# Values estimated by a neural network for real and hypothetical materials (not first-principles results)

amorphous SiO₂–HfO₂ dielectric stack incorporating a layer of B–Ge–O with cation fractions of 75% B and 25% Ge; ML-r2SCAN (remark: a learned potential made the glass; this method failed a lab check; the HfO2 is largely crystalline); threshold shift: -0.151 V
amorphous SiO₂–HfO₂ dielectric stack incorporating a layer of Ge–Ga–O with cation fractions of 75% Ge and 25% Ga; ML-r2SCAN (remark: a learned potential made the glass; this method failed a lab check; the HfO2 is largely crystalline); threshold shift: -0.006 V
amorphous SiO₂–HfO₂ dielectric stack incorporating a layer of Nd–Mg–O with cation fractions of 50% Nd and 50% Mg; ML-r2SCAN (remark: a learned potential made the glass; this method failed a lab check; the HfO2 is largely crystalline); threshold shift: -0.487 V
amorphous SiO₂–HfO₂ dielectric stack incorporating a layer of Nb–Tl–O with cation fractions of 75% Nb and 25% Tl; ML-r2SCAN (remark: a learned potential made the glass; this method failed a lab check; the HfO2 is largely crystalline); threshold shift: -0.426 V
amorphous SiO₂–HfO₂ dielectric stack incorporating a layer of Cs–Lu–O with cation fractions of 75% Cs and 25% Lu; ML-r2SCAN (remark: a learned potential made the glass; this method failed a lab check; the HfO2 is largely crystalline); threshold shift: -1.739 V
amorphous SiO₂–HfO₂ dielectric stack incorporating a layer of Yb–Ba–O with cation fractions of 75% Yb and 25% Ba; ML-r2SCAN (remark: a learned potential made the glass; this method failed a lab check; the HfO2 is largely crystalline); threshold shift: -0.629 V
amorphous SiO2/HfO2 with an oxide layer of 50% Pb and 50% Zr; ML-r2SCAN (remark: a learned potential made the glass; this method failed a lab check; the HfO2 is largely crystalline); threshold shift: -0.528 V
amorphous SiO2/HfO2 with an oxide layer of 50% Lu and 50% Sm, at 10.9×10¹⁴ cations/cm²; ML-r2SCAN (remark: a learned potential made the glass; this method failed a lab check; the HfO2 is largely crystalline); threshold shift: -0.369 V
amorphous SiO₂–HfO₂ dielectric stack incorporating a layer of Ra–La–O with cation fractions of 75% Ra and 25% La; ML-r2SCAN (remark: a learned potential made the glass; this method failed a lab check; the HfO2 is largely crystalline); threshold shift: -1.025 V
amorphous SiO₂–HfO₂ dielectric stack incorporating a layer of Te–Tc–O with cation fractions of 75% Te and 25% Tc; ML-r2SCAN (remark: a learned potential made the glass; this method failed a lab check; the HfO2 is largely crystalline); threshold shift: -0.667 V
amorphous SiO₂–HfO₂ dielectric stack incorporating a layer of Y–Al–O with cation fractions of 75% Y and 25% Al; ML-r2SCAN (remark: a learned potential made the glass; this method failed a lab check; the HfO2 is largely crystalline); threshold shift: -0.288 V
amorphous SiO₂–HfO₂ dielectric stack incorporating a layer of Eu–La–O with cation fractions of 75% Eu and 25% La; ML-r2SCAN (remark: a learned potential made the glass; this method failed a lab check; the HfO2 is largely crystalline); threshold shift: -0.465 V
amorphous SiO₂/HfO₂ with a mixed-oxide dipole layer (50% Dy, 50% Sn, 3.6×10¹⁴ cations/cm²); ML-r2SCAN (remark: a learned potential made the glass; this method failed a lab check; the HfO2 is largely crystalline); threshold shift: -0.201 V
amorphous SiO2/HfO2 with an oxide layer of 75% Bi and 25% Nb; ML-r2SCAN (remark: a learned potential made the glass; this method failed a lab check; the HfO2 is largely crystalline); threshold shift: -0.576 V
amorphous SiO2/HfO2 with an oxide layer of 50% Nd and 50% Sn, at 3.6×10¹⁴ cations/cm²; ML-r2SCAN (remark: a learned potential made the glass; this method failed a lab check; the HfO2 is largely crystalline); threshold shift: -0.314 V
amorphous SiO2/HfO2 with an oxide layer of 75% Ba and 25% In; ML-r2SCAN (remark: a learned potential made the glass; this method failed a lab check; the HfO2 is largely crystalline); threshold shift: -1.149 V